Machine-learned estimates follow: all values approximate what the named method would give, and none is a calculation or measurement. Some random noise has been added.

Estimated complex binding energy (neutral defects, positive = bound) for a substitutional palladium atom neighboring a substitutional palladium atom in Ge (ML-HSE06 hybrid DFT): about 0.6 eV.
Using ML-HSE06 hybrid DFT, we find that the binding energy of the complex (positive means attraction) for neutral defects for Al on Ge's site next to Cu on Ge's site in diamond-cubic Ge (Fd-3m) is 0.4 eV.
Modelling the vacancy-centred In4V cluster in Si-I after capturing interstitial Ag (remark: all defects neutral) with ML-HSE06 hybrid DFT, one finds that the interstitial trapping energy is 1.7 eV.
The table lists the ML-HSE06 hybrid DFT binding energy of the added interstitial for the Na interstitial held at a complex of one vacancy and three Mg on adjoining lattice sites in diamond-cubic Ge (remark: all defects neutral) as about 1.4 eV.
For the vacancy-dopant cluster C3V in diamond cubic Si (Fd-3m) with a single Ru interstitial attached, the trapping energy (energy released when the neutral cluster binds one more neutral interstitial) expected from ML-HSE06 hybrid DFT is 2.8 eV.
The E_bind (neutral defects, positive if bound) that ML-HSE06 hybrid DFT assigns to a defect pair of substitutional Au and substitutional Au in Si is 0.5 eV.
For the Nb_i–Ag_Si center in zinc blende Si0.5Ge0.5 (modeled as an ordered alloy), ML-HSE06 hybrid DFT gives the E_bind (neutral pair from neutral constituents, positive = bound) as 2.3 eV.
For reference, the ML-HSE06 hybrid DFT pairing energy for neutral pair from neutral constituents (energy released on pairing) for the Cu-Co pair (Cu_i–Co_Ge) in zinc-blende SiGe (F-43m, #216, atomically ordered alloy) is 2.2 eV.
If you need the binding energy (neutral defects, > 0 is attractive) for a pair made of substitutional titanium and substitutional vanadium in diamond cubic Si (Fd-3m), ML-HSE06 hybrid DFT gives 1.3 eV.
